Approximate values from a learned model for real and hypothetical materials:

ML-HSE06 hybrid DFT gives a (02-21)-oriented rhombohedral RhKO<sub>2</sub> surface (R-3m) (from the bulk band edges) an ionization potential (IP) of 3.85 eV.
ML-r2SCAN meta-GGA predicts that a (110)-oriented triclinic Ti<sub>2</sub>Ca<sub>5</sub>N<sub>6</sub> surface (P-1) (from the bulk band edges) has an ionization potential (IP) of 2.66 eV.
ML-r2SCAN meta-GGA predicts that a (100)-oriented orthorhombic SrBaSi surface (Pnma) (from the bulk band edges) has an ionization potential (IP) of 1.94 eV.
ML-HSE06 hybrid DFT gives a (101)-oriented triclinic ZrCa<sub>4</sub>N<sub>4</sub> surface (P-1) (from the bulk band edges) an ionization potential (IP) of 2.76 eV.
ML-HSE06 hybrid DFT gives a (10-17)-oriented rhombohedral PaAcPb<sub>2</sub>Se<sub>6</sub> surface (R3) (from the bulk band edges) an ionization potential (IP) of 5.63 eV.
ML-r2SCAN+rVV10 gives the (001) surface of RaSiTeSe2 (Pnma) (from the bulk band edges) an ionization potential (IP) of 4.95 eV.
ML-r2SCAN+U gives a (01-11)-oriented trigonal Ti<sub>2</sub>MgO<sub>5</sub> surface (P3<sub>2</sub>21) (from the bulk band edges) an ionization potential (IP) of 7.42 eV.
ML-HSE06 hybrid DFT predicts that a (102) slab of RbLi₆(LaO₃)₂F (Pnma, #62) (from the bulk band edges) has an ionization potential (IP) of 4.80 eV.
ML-HSE06 hybrid DFT predicts that a (100)-oriented orthorhombic Sr<sub>3</sub>Ge<sub>2</sub>O<sub>7</sub> surface (Cmc2<sub>1</sub>) (from the bulk band edges) has an ionization potential (IP) of 4.76 eV.
ML-HSE06 hybrid DFT predicts that the (100) surface of TlCuFe2Se2S2 (Ccc2) (from the bulk band edges) has an ionization potential (IP) of 5.92 eV.
ML-HSE06 hybrid DFT gives a (100)-oriented monoclinic W<sub>2</sub>Mg<sub>3</sub>Ba<sub>2</sub>S<sub>5</sub>O<sub>6</sub> surface (C2) (from the bulk band edges) an ionization potential (IP) of 6.04 eV.
ML-HSE06 hybrid DFT gives the (331) surface of Cs2PoBr6 (Fm-3m) (from the bulk band edges) an ionization potential (IP) of 6.99 eV.